Cd32TiS31 (P-43m, #215) by ML-r2SCAN+rVV10 => E_form -0.76 eV per atom
BiOI (001) (P4/nmm)/Ca3GeO5 (112) (I4/mcm) stack by ML-r2SCAN+rVV10 (remark: this method failed a lab check) => work of separation W_sep 0.29 J m-2
amorphous Y69Ta31 oxide by ML-r2SCAN+rVV10 (remark: a learned potential made the glass) => formation energy E_f -3.63 eV per atom
ZnTe (110) (F-43m)/GaP (111)B (F-43m) interface, coincidence cell 2 by ML-r2SCAN+rVV10 with HSE06 band edges => valence band offset of ZnTe with respect to GaP 0.12 eV